Calculated results with some random noise added

Compound, Space group, Case, Method, Remark, Result
θ-aluminium oxide, "C2/m, monoclinic", oxygen vacancy (V(O)), approximate hybrid DFT (HSE06), -, acceptor level (0/1-) above Ev 6.06 eV
monoclinic zirconium oxide, -, nitrogen–gallium complex (N(O)–Ga(Zr)), approximate hybrid DFT (HSE06), -, E_bind for (Ga(Zr)-N(O))^4+ formed from Ga(Zr)^1- + N(O)^5+ (isolated defects minus complex) 2.7 eV
diamond cubic elemental silicon, "Fd-3m, cubic", tin–gold complex (Sn(Si)–Au(Si)), approximate hybrid DFT (HSE06), -, donor level (1+/0) below Ec 0.91 eV
wurtzite AlN, P63mc, Li on Al's site next to a vacancy of N, approximate hybrid DFT (HSE06), -, acceptor level (0/1-) below Ec 3.55 eV
wurtzite beryllia, -, "Ni(i) migration, neutral charge state", approximate hybrid DFT (HSE06), -, E_mig within the (0 0 1) plane 0.05 eV
orthorhombic nickel monosilicide, -, ruthenium–vacancy pair moving on the nickel sublattice, approximate DFT (r2SCAN), -, migration barrier height along [1 0 0] 2.82 eV
wurtzite gallium(III) nitride, -, sulfur–arsenic complex (S(N)–As(N)), approximate hybrid DFT (HSE06), -, E_bind for Fermi energy at the conduction band edge (isolated defects minus complex) -0.19 eV
alpha-quartz silicon dioxide, "P3_221, trigonal", fluorine–magnesium complex (F(i)–Mg(Si)), approximate hybrid DFT (HSE06), Mg_Si–F_i(+2) can rearrange into a lower defect; the host may rearrange around Mg_Si–F_i(+2); Mg_Si–F_i can rearrange into a lower defect; the host may rearrange around Mg_Si(+1); a lower state of Mg_Si(+1) may be missing; F_i(+1) can rearrange into a lower defect; F_i can rearrange into a lower defect, E_bind for (Mg(Si)-F(i))^2+ formed from Mg(Si)^1+ + F(i)^1+ (isolated defects minus complex) 1.32 eV
cubic yttrium(III) oxide, -, zirconium–silicon complex (Zr(Y)–Si(Y)), approximate hybrid DFT (HSE06), some electrons of Si_Y(-2) may be the host's own, E_bind for Fermi energy at the conduction band edge (isolated defects minus complex) -0.04 eV
monoclinic gallia, -, tin–nitrogen complex (Sn(Ga)–N(O)), approximate hybrid DFT (HSE06), -, double donor level (2+/1+) above Ev 1.08 eV
3C-carborundum, -, phosphorus–phosphorus complex (P(Si)–P(Si)), approximate hybrid DFT (HSE06), -, E_bind for Fermi energy at the valence band edge (isolated defects minus complex) -0.76 eV
zircon-type ZrSiO4, -, hydrogen–fluorine complex (H(i)–F(O)), approximate hybrid DFT (HSE06), -, E_bind for (F(O)-H(i))^1- formed from F(O)^0 + H(i)^1- (isolated defects minus complex) 0.99 eV
diamond-cubic germanium, -, "Sn(i) migration, 2+ charge state", approximate hybrid DFT (HSE06), -, barrier to long-range migration in three dimensions 0.9 eV
cubic carbon, "Fd-3m, cubic", sulfur–germanium complex (S(C)–Ge(C)), approximate hybrid DFT (HSE06), -, E_bind for (Ge(C)-S(C))^1- formed from Ge(C)^0 + S(C)^1- (isolated defects minus complex) -0.54 eV
cubic magnesia, "Fm-3m, cubic", hydrogen–vacancy complex (H(i)–V(O)), approximate hybrid DFT (HSE06), the atom fills the vacancy, transition level (3+/1+) below Ec 5.86 eV
bixbyite indium sesquioxide, -, zirconium–silicon complex (Zr(In)–Si(In)), approximate hybrid DFT (HSE06), -, E_bind for neutral pair from neutral constituents (isolated defects minus complex) -0.39 eV
wurtzite ZnO, P63mc, Cu on Zn's site next to S on O's site, approximate hybrid DFT (HSE06), Cu_Zn–S_O can rearrange into a lower defect, donor level (1+/0) above Ev 0.64 eV
ZB indium(III) phosphide, -, vacancy–sulfur complex (V(In)–S(P)), approximate hybrid DFT (HSE06), S_P–v_In(+1) can rearrange into a lower defect; S_P–v_In can rearrange into a lower defect, donor level (1+/0) above Ev 0.22 eV
monoclinic HfO2, P21/c, Ti on Hf's site next to interstitial N, approximate hybrid DFT (HSE06), Ti_Hf–N_i(-3) can rearrange into a lower defect; Ti_Hf–N_i can rearrange into a lower defect, transition level (1-/3-) above Ev 3.48 eV
monoclinic hafnium zirconate, "Pc, monoclinic", "tantalum–strontium complex (Ta(Hf)–Sr(Hf)), an ordered alloy", approximate hybrid DFT (HSE06), some electrons of Sr_Hf–Ta_Hf(-5) may be the host's own; Sr_Hf–Ta_Hf(-5) may not be converged; Sr_Hf–Ta_Hf(-6) can rearrange into a lower defect; some electrons of Sr_Hf–Ta_Hf(-6) may be the host's own; Sr_Hf–Ta_Hf(-6) may not be converged, transition level (5-/6-) above Ev 5.59 eV
garnet Y3Al5O12, -, "interstitial vanadium diffusion, 4+ charge state, unpaired electrons: 1", approximate hybrid DFT (HSE06), "In r2SCAN a form with the displaced host atom further from the guest, or the host further rearranged, lies up to 0.2 eV below the lowest compact form", barrier to long-range migration in three dimensions 1.21 eV
cubic aluminium arsenide, -, vacancy–beryllium complex (V(Al)–Be(Al)), approximate hybrid DFT (HSE06), Be_Al–v_Al can rearrange into a lower defect, transition level (3-/4-) above Ev 1.91 eV
rhombohedral lanthanum aluminum oxide, "R-3c, rhombohedral", vacancy–calcium complex (V(La)–Ca(La)), approximate hybrid DFT (HSE06), the host may rearrange around Ca_La–v_La(0), E_bind for neutral pair from neutral constituents (isolated defects minus complex) 1.22 eV
zinc blende gallium(III) arsenide, -, vacancy–magnesium complex (V(Ga)–Mg(Ga)), approximate hybrid DFT (HSE06), Mg_Ga–v_Ga can rearrange into a lower defect, triple acceptor level (2-/3-) above Ev 1.08 eV